# Predictions of a model fitted to DFT (not calculations)

compound; space group; case; method; remark; result
ordered Mg0.75Zn0.25AgBSe3; P-1; at 300 K; ML-r²SCAN+rVV10; -; isotopically pure lattice thermal conductivity 0.53 W/(m K)
Be3Li4B3; Im-3m; -; ML-r²SCAN; -; estimated E_g 0.00 eV
CaZr gate on a-HfO2, interfacial oxygen 2 nm⁻²; -; -; ML-r²SCAN; "a learned potential made the glass; this method failed a lab check"; EWF 3.31 eV
SnSr2S5; P21212; -; ML-r²SCAN+rVV10; -; m_e* 0.57 m_e
VRh on InGaP2(110); -; -; ML-r²SCAN with HSE06 band edges; this method failed a lab check; barrier height Φ_Bn 0.81 eV
IrSi on InGaAs2(001); -; -; ML-r²SCAN; -; areal energy density of the interface 1.36 J m⁻²
Ga3PtCa; I4mm; V_Ga⁰, Ga-rich; ML-r²SCAN; -; energy of formation 1.39 eV
bcc W; -; dilute-limit Ru incorporation; ML-r²SCAN; -; solution enthalpy referenced to the pure solute element 0.86 eV
GaV3O9; C2/c; (100) surface, from the bulk band edges; ML-HSE; -; ionization energy 9.48 eV
ordered Ca2In0.5Ga0.5; C2/m; -; ML-r²SCAN; -; bulk modulus 28.2 GPa
(101) ThCoSb2 surface; I4/mmm; -; ML-r²SCAN+rVV10; -; vacuum work function 4.40 eV
amorphous In51Sn26Ti23 oxide; -; -; ML-r²SCAN+rVV10; a learned potential made the glass; formation energy per atom -2.15 eV atom⁻¹
Zr in hcp Co at 800 K; -; -; ML-r²SCAN; -; Gibbs energy of GB segregation -0.88 eV
Mg3Zr gate on a-HfO2; -; -; ML-r²SCAN; "a learned potential made the glass; this method failed a lab check"; EWF 3.28 eV
Cs6Ge2O7; P21/c; -; ML-HSE; -; estimated E_g 4.57 eV
(110) PtPd2B surface; Cmcm; -; ML-r²SCAN; -; vacuum work function 4.75 eV
UY2Cs2Se6; C2/m; -; ML-r²SCAN and r²SCAN+rVV10; -; ε(0) 10.6
Sn2AgNa3S6; C2/m; -; ML-r²SCAN; -; m_h* 1.20 m_e
Fe2LaSi2; I4/mmm; -; ML-GGA-PBEsol; -; electron-phonon resistivity at 300 K 30.8 uOhm cm
amorphous Hf0.44Sc0.29Ta0.27Ox; -; -; ML-r²SCAN+rVV10; a learned potential made the glass; formation energy per atom -3.55 eV atom⁻¹
Mn12Ru2P7; C2/m; -; ML-r²SCAN; -; formation energy from the elements -0.54 eV atom⁻¹
PaTl2AgSe4; I4/mmm; -; ML-r²SCAN+rVV10; -; m_h* 0.49 m_e
K2CuNbSe4; Fddd; (001) surface; ML-r²SCAN+rVV10; -; ionization energy 4.72 eV
WLuN3; Ama2; -; ML-r²SCAN; -; ε(0) 17.4